| Formula | Space group | Method | Effective mass of electrons [m_0] |
|---|---|---|---|
| Ca2Ga2S5 | P-421m | ML-r²SCAN | 0.38 |
| Ca<sub>3</sub>(PO<sub>4</sub>)<sub>2</sub>·2H<sub>2</sub>O | C2/c | ML-r²SCAN | 0.52 |
| K2H7As3O9 | P-1 | ML-r²SCAN | 2.73 |
| rubidium indium telluride Rb<sub>4</sub>In<sub>2</sub>Te<sub>5</sub> | P-1 | ML-r2SCAN+rVV10 | 0.58 |
| C18H12Cl3OP | P-1 | ML-r2SCAN+rVV10 | 6.5 |
| GeSb2S4 | R-3m | ML-r2SCAN+rVV10 | 0.257 |
| Be<sub>4</sub>Ge<sub>2</sub>N<sub>4</sub>O<sub>4</sub>Pb | P4 | ML-r²SCAN | 0.39 |
| sodium actinium iodide NaAcI<sub>4</sub> | C2/m | ML-r2SCAN+rVV10 | 0.82 |
| strontium calcium scandium oxide SrCa<sub>2</sub>Sc<sub>6</sub>O<sub>12</sub> | P-3 | ML-r²SCAN | 1.32 |
| EuPbI4 | P63/mmc | ML-r2SCAN+rVV10 | 0.48 |
| thallium selenide Tl<sub>2</sub>Se<sub>3</sub> | Pnma | ML-r2SCAN+rVV10 | 0.34 |
| Cd<sub>2</sub>Cr<sub>6</sub>Cu<sub>5</sub>Ni<sub>3</sub>O<sub>40</sub>W<sub>4</sub> | Pmma | ML-r2SCAN+U | 7.4 |
| barium manganese hafnium selenide Ba<sub>2</sub>MnHfSe<sub>5</sub> | Cmc2<sub>1</sub> | ML-r2SCAN+rVV10 | 0.50 |
| CuO<sub>8</sub>S<sub>2</sub>Sn | C2/m | ML-r2SCAN+U | 6.6 |
| MnO<sub>14</sub>SiSn<sub>2</sub>Tc<sub>2</sub> | C2/m | ML-r2SCAN+rVV10 | 3.8 |
| FeC(PO4)2 | P21/m | ML-r2SCAN+U | 24.0 |